| Compound | Space group | Functional | σ_abs/V for a small spherical nanoparticle in water at λ = 400–700 nm [μm²/μm³] |
|---|---|---|---|
| La2Ni3ReIn4 | P-4m2 | ML-DFT (r2SCAN) | 19.6 |
| CuNiRhSn | I-4m2 | ML-DFT (r2SCAN) | 20.2 |